Machine-learning estimates for known or invented materials (not calculations):

ML-r²SCAN run on O8RuZr3 (#71), Ru and Zr on each other's sites, charge: 0 finished: defect formation energy E_form of a closely spaced antisite pair = 0.3 eV
ML-r²SCAN run on As3Ba2N3Ni3Sr4 (#62) finished: Drude plasma frequency = 1.6 eV
ML-r²SCAN run on As2CaIn2(10-10) slab (#194) finished: surface energy σ = 0.7 J/m²
ML-r²SCAN run on AlIn4K2Zn (#5) finished: predicted bandgap energy = 0.0 eV
ML-r²SCAN run on NaBaSb (P4/nmm), (110) surface finished: surface energy σ = 0.5 J/m²
ML-r²SCAN run on C21N3Ni4 (#12) finished: Drude plasma frequency calculated with r2SCAN = 3.1 eV
ML-HSE run on La3MoN5(332) slab (#140), from the bulk band edges finished: ionization energy = 3.1 eV
ML-r²SCAN run on CaO6PdSr3 (#167), absolute temperature 300 K finished: monoisotopic lattice thermal conductivity = 6 W/(m·K)
ML-r2SCAN+rVV10 with HSE06 band edges run on P21/m V2O5 (001)/P-4m2 Si3Ge (112) [diamond structure (110)], coincidence cell 2 finished: Ev(V2O5) - Ev(Si3Ge) = -2.2 eV
ML-r2SCAN with HSE06 band edges run on barium molybdate (#88), point defect La(Ba) (remark: further charges may be stable) finished: donor level (0/+1) above Ev = 4.5 eV
ML-r2SCAN with HSE06 band edges run on Mg2N2Sr (#164), point defect V(N), growth conditions giving the lowest defect formation energy (remark: further charges may be stable) finished: defect formation energy with EF halfway between the VBM and CBM = 1.2 eV
ML-r2SCAN+rVV10 run on amorphous Al71Fe29 oxynitride with 24% N (remark: a learned potential made the glass) finished: ΔE_form = -2.4 eV/atom
ML-r2SCAN+rVV10 run on RuO2 (100) covered by Pt3Sn (111) (remark: this method failed a lab check) finished: work of interfacial separation per unit area = 1.6 J/m²
ML-r2SCAN+rVV10 run on Al4AsGe4P3Si4 (#4) finished: shear modulus G = 55 GPa
ML-r2SCAN+rVV10 with HSE06 band edges run on Fm-3m Ag (110)/Pnma BaSi2O5 (100) (remark: this method failed a lab check) finished: φBn = 2.8 eV
ML-r2SCAN+rVV10 run on amorphous indium-germanium-silicon-selenium (17 at.% In, 17 at.% Ge, 9 at.% Si and 57 at.% Se) (remark: a learned potential made the glass) finished: Young's modulus = 26 GPa